ML-r²SCAN+rVV10 predicts that Hf(0001) deposited on B-terminated MgB2(0001) (remark: this method failed a lab check) has a work of separation of 6.34 J/m².
ML-r²SCAN+rVV10 with HSE06 band edges predicts that a HfS2(0001)/Si(111) junction has a valence offset (film less substrate) of -0.71 eV.
ML-r2SCAN predicts that bromine in iridium at 850 K has a free energy of segregation to grain boundaries of -1.73 eV.
ML-r²SCAN+rVV10 with HSE06 band edges gives an antimony self-interstitial (Sb_i) in AlMg3Sb2P (C2221, no. 20) (remark: further charges may be stable) a transition level above valence band (+1/0) of 0.76 eV.
ML-r²SCAN+rVV10 with HSE06 band edges gives MoP(0001)/rhombohedral ScAlO3(10-11), lattice match 4 (remark: this method failed a lab check) an electron barrier of 2.13 eV.
ML-r2SCAN gives NiSrS (Pca21) a hole mass of 0.94 m_e.
ML-r2SCAN gives a BiGaInCa(0 1 3) slab (Pmmm, no. 47) a surface energy of 0.44 J/m².
ML-r²SCAN+rVV10 gives SnSiO3 (R-3, no. 148) (at 300 kelvin) an isotopically pure lattice thermal conductivity of 28.4 W/(m K).
ML-r²SCAN, quasi-harmonic to first order gives GaZr6N4 (Cmcm, no. 63) a mean linear thermal expansion at 300 K by r2SCAN of 6.9 10⁻⁶/K.
ML-r2SCAN gives SnLu2S5 (Pmmn, no. 59) a mean lattice thermal conductivity with one isotope of each element at 300 K by the Boltzmann equation in r2SCAN of 5.1 W/(m K).
ML-r2SCAN predicts that a Fe3CrTa4(1 1 1) slab (P4/mmm, no. 123) has a surface energy of 2.87 J/m².
ML-r²SCAN+rVV10 gives Sn(100) deposited on Li2SiO3(100) (remark: this method failed a lab check) a work of separation of 0.31 J/m².
ML-r²SCAN+rVV10 gives an In2YCsSe6(0001) slab (P312, no. 149) an ionization potential of 3.76 eV.
ML-r²SCAN+rVV10 and HSE06 gives Fr4Fe2S5 (C2/m) an electronic permittivity of 4.26.
ML-r2SCAN predicts that PtCo8Nb3 (P3m1, no. 156) has an energy of formation of -0.13 eV per atom.
ML-r2SCAN predicts that Ba3N6F5 (P3m1, no. 156) has a shear modulus of 13.7 GPa.